# Neural-network predictions for known or invented materials (not simulated directly)

ML-DFT-r2SCAN gives ordered SrAl0.5Ga0.5SiO in Amm2 (remark: without LO-TO splitting) an ω_max(Γ) of 632 cm-1.
ML-DFT-r2SCAN predicts that crystalline Ti3AlC4/a-SiO2 (remark: a learned potential made the glass) has a W_sep (unrelaxed) of 2.37 J m-2.
ML-r2SCAN+rVV10 gives Ta2Fe6Cu11F54 in R-3 a predicted band-gap energy of 0.00 eV.
ML-r2SCAN+rVV10 predicts that monolayer SnS on a HfTe2 electrode has a W_ad (unrelaxed) of 0.30 J m-2.
ML-DFT-r2SCAN predicts that LaZrCu2Ni in I4mm has a formation enthalpy of -0.17 eV atom⁻¹.
ML-DFT-HSE06 predicts that silver on the magnesium site in Ag2MgSiO4 in I-4 (remark: further charges may be stable) has an acceptor ionization energy (0/-1) of 1.15 eV.
ML-DFT-r2SCAN gives W4Al3B4 in Immm a predicted band-gap energy of 0.00 eV.
ML-DFT-r2SCAN gives tungsten lanthanum oxide glass (W0.91La0.09O2.865) (remark: a learned potential made the glass) a total dielectric constant (electronic + ionic) of 11.5.
ML-DFT-r2SCAN gives Ga as a dilute alloying solute in Zr in P6/mmm an impurity solution energy relative to its pure element of -0.85 eV.
ML-DFT-r2SCAN gives In-As-S glass (30 at.% As and 28 at.% S, balance In) (remark: a learned potential made the glass) a total dielectric constant (electronic + ionic) of 20.6.
ML-r2SCAN with HSE06 band edges predicts that nitrogen on the aluminum site in chalcopyrite Ga0.5Al0.5N (remark: further charges may be stable) has a charge-state transition level (+1/0) referenced to the VBM of 2.38 eV.
ML-r2SCAN+rVV10 predicts that GeS in Cmc21 (remark: without LO-TO splitting) has an ω_max(Γ) of 337 cm-1.
ML-r2SCAN+rVV10 gives the (2-1-16) face of TiV4W3S14 in R3 a WF of 5.25 eV.
ML-r2SCAN with HSE06 band edges gives the antimony vacancy in GdSn22SbO48 in Cmm2 (remark: further charges may be stable) a charge-state transition level (+1/0) referenced to the VBM of 1.21 eV.
ML-DFT-r2SCAN predicts that rhodium in palladium at 600 K has an intergranular segregation free energy of -0.11 eV.
ML-DFT-r2SCAN predicts that MnMg3Ga4 in Pmm2 has a modulus of elasticity in shear of 29.6 GPa.
ML-r2SCAN+rVV10 gives Te-Se-P-Ge glass (32 at.% Se, 16 at.% P and 12 at.% Ge, balance Te) (remark: a learned potential made the glass) an energy of formation from the elements of 0.02 eV atom⁻¹.
ML-DFT-r2SCAN gives the (100) face of AgAu2 in Pnma a γ_surf of 1.02 J m-2.
ML-RPBE predicts that the (10-12) face of CoNiP2 in P-3m1 has a RPBE adsorption energy of H of -0.08 eV.
ML-DFT-r2SCAN predicts that SiAlON glass (23.6 at.% Si, 15.8 at.% Al, 40 at.% O and 20.6 at.% N) (remark: a learned potential made the glass) has a predicted E_g including tail states of 3.60 eV.
an ML model of the study of adsorption in HSE06 (starting from r2SCAN's structures) predicts that the (110) face of Pr2Rh5Nb4 in Pm-3n has an adsorption energy E_ads of Cl at the HSE06 level of -2.70 eV.
ML-r2SCAN+rVV10 predicts that Ba3Al2As4 in C2/c (remark: without LO-TO splitting) has an ω_max(Γ) of 345 cm-1.
ML-DFT-r2SCAN predicts that amorphous Sr36Si32La32 oxynitride with 12% N (remark: a learned potential made the glass) has a form. energy of -3.07 eV atom⁻¹.
ML-r2SCAN+rVV10 predicts that the Be(0001) [P63/mmc]/BN(0001) [P63/mmc] interface (remark: this method failed a lab check) has a W_sep of 0.30 J m-2.